Q: What does ML-r²SCAN give for Pd3CuZn4 (I4/mmm)?
A: The Young's modulus is 133 GPa.

Task: estimate the ML-r²SCAN result for Co6ZrFe (P4/mmm).
Answer: Young's modulus 175 GPa

Task: estimate the ML-r²SCAN result for Pd2O3 (dipalladium trioxide) (Cmmm, No. 65).
Answer: Young's modulus 141 GPa

Task: estimate the ML-r²SCAN result for Nd4Ca7Ga6 (P21/c).
Answer: Young's modulus 51 GPa